Properties predicted by machine learning for possibly hypothetical materials

Calculations on the (111̄) surface of Ti₄CSe₅ (space group C2/m, #12) with ML-LDA yield a work function of 5.23 eV.
With ML-r2SCAN, we obtain for nickel tin antimonide (Ni₃Sn₅Sb) (space group P2/m, #10) a plasma frequency of 4.77 eV.